GeSrON glass (24.2 at.% Ge, 18.3 at.% Sr, 39.1 at.% O and 18.4 at.% N)
functional: ML-r2SCAN
remark: a learned potential made the glass
predicted gap with tail states: 2.70 eV

amorphous Y48Sc32Mg20 oxide
functional: ML-HSE06
remark: a learned potential made the glass
predicted gap with tail states: 4.88 eV

Te-S-Ge-Si glass (34 at.% S, 20 at.% Ge and 11 at.% Si, balance Te)
functional: ML-r2SCAN+D3
remark: a learned potential made the glass
predicted gap without tail states: 1.37 eV

ScGeON glass (21.1 at.% Sc, 16.6 at.% Ge, 57.3 at.% O and 5 at.% N)
functional: ML-HSE06
remark: a learned potential made the glass
predicted gap with tail states: 4.38 eV

Se-Ge-As-Al glass (9 at.% Ge, 8 at.% As and 7 at.% Al, balance Se)
functional: ML-r2SCAN+D3
remark: a learned potential made the glass
predicted gap without tail states: 1.65 eV

amorphous Si70Al24La6 oxynitride with 20% N
functional: ML-r2SCAN
remark: a learned potential made the glass
predicted gap with tail states: 3.56 eV

Se-Te-Ga glass (38 at.% Te and 11 at.% Ga, balance Se)
functional: ML-r2SCAN+D3
remark: a learned potential made the glass
predicted gap without tail states: 1.02 eV

MgSiON glass (23.5 at.% Mg, 19.2 at.% Si, 48.1 at.% O and 9.2 at.% N)
functional: ML-r2SCAN
remark: a learned potential made the glass
predicted gap with tail states: 3.42 eV

amorphous As33Ge7Se34S26
functional: ML-HSE06
remark: a learned potential made the glass
predicted gap without tail states: 2.45 eV

Ge-Te-As-Sb glass (28 at.% Te, 22 at.% As and 5 at.% Sb, balance Ge)
functional: ML-r2SCAN+D3
remark: a learned potential made the glass
predicted gap without tail states: 1.06 eV

amorphous Ge19As27S51Se3
functional: ML-HSE06
remark: a learned potential made the glass
predicted gap without tail states: 2.62 eV

Te-Se glass (45 at.% Se, balance Te)
functional: ML-HSE06
remark: a learned potential made the glass
predicted gap without tail states: 1.32 eV

silicon aluminum scandium oxide glass (Al/(Si+Al+Sc) = 0.27, Sc/(Si+Al+Sc) = 0.03)
functional: ML-r2SCAN
remark: a learned potential made the glass
predicted gap with tail states: 4.63 eV

silicon aluminum titanium oxide glass (Al/(Si+Al+Ti) = 0.2, Ti/(Si+Al+Ti) = 0.08)
functional: ML-HSE06
remark: a learned potential made the glass
predicted gap with tail states: 4.73 eV

Se-Si-Ge glass (24 at.% Si and 19 at.% Ge, balance Se)
functional: ML-r2SCAN+D3
remark: a learned potential made the glass
predicted gap without tail states: 1.92 eV

yttrium aluminum germanium oxide glass (Al/(Y+Al+Ge) = 0.3, Ge/(Y+Al+Ge) = 0.24)
functional: ML-HSE06
remark: a learned potential made the glass
predicted gap with tail states: 5.05 eV

SiYAlON glass (17.1 at.% Si, 10.6 at.% Y, 10.2 at.% Al, 55.2 at.% O and 6.8 at.% N)
functional: ML-r2SCAN
remark: a learned potential made the glass
predicted gap with tail states: 3.92 eV

amorphous As30Si12S39Te19
functional: ML-r2SCAN+D3
remark: a learned potential made the glass
predicted gap without tail states: 1.66 eV

silicon lanthanum strontium oxide glass (La/(Si+La+Sr) = 0.38, Sr/(Si+La+Sr) = 0.12)
functional: ML-r2SCAN
remark: a learned potential made the glass
predicted gap with tail states: 4.50 eV

amorphous Al43Y27Sc17Si13 oxide
functional: ML-r2SCAN
remark: a learned potential made the glass
predicted gap with tail states: 4.35 eV

gallium aluminum tantalum oxide glass (Al/(Ga+Al+Ta) = 0.39, Ta/(Ga+Al+Ta) = 0.16)
functional: ML-r2SCAN
remark: a learned potential made the glass
predicted gap with tail states: 3.77 eV

silicon yttrium titanium oxide glass (Y/(Si+Y+Ti) = 0.16, Ti/(Si+Y+Ti) = 0.09)
functional: ML-HSE06
remark: a learned potential made the glass
predicted gap with tail states: 4.91 eV

germanium magnesium oxide glass (Mg/(Ge+Mg) = 0.3)
functional: ML-HSE06
remark: a learned potential made the glass
predicted gap with tail states: 4.50 eV

amorphous Si78Mg22 oxynitride with 7% N
functional: ML-r2SCAN
remark: a learned potential made the glass
predicted gap with tail states: 3.97 eV

ScSiTiON glass (22.9 at.% Sc, 14.9 at.% Si, 2.4 at.% Ti, 41.2 at.% O and 18.5 at.% N)
functional: ML-r2SCAN
remark: a learned potential made the glass
predicted gap with tail states: 2.69 eV

amorphous Si61Al21Y18 oxynitride with 36% N
functional: ML-r2SCAN
remark: a learned potential made the glass
predicted gap with tail states: 3.54 eV

silicon aluminum magnesium oxide glass (Al/(Si+Al+Mg) = 0.4, Mg/(Si+Al+Mg) = 0.12)
functional: ML-r2SCAN
remark: a learned potential made the glass
predicted gap with tail states: 4.42 eV

strontium lanthanum silicon oxide glass (La/(Sr+La+Si) = 0.26, Si/(Sr+La+Si) = 0.17)
functional: ML-HSE06
remark: a learned potential made the glass
predicted gap with tail states: 4.49 eV

Te-I-Si-Ge-Se glass (27 at.% I, 18 at.% Si, 12 at.% Ge and 8 at.% Se, balance Te)
functional: ML-HSE06
remark: a learned potential made the glass
predicted gap without tail states: 1.73 eV

amorphous Si53Sc35Y6Al6 oxide
functional: ML-r2SCAN
remark: a learned potential made the glass
predicted gap with tail states: 4.35 eV

aluminum silicon titanium oxide glass (Si/(Al+Si+Ti) = 0.37, Ti/(Al+Si+Ti) = 0.08)
functional: ML-r2SCAN
remark: a learned potential made the glass
predicted gap with tail states: 3.18 eV

amorphous As24Sb3Se31S42
functional: ML-HSE06
remark: a learned potential made the glass
predicted gap without tail states: 2.37 eV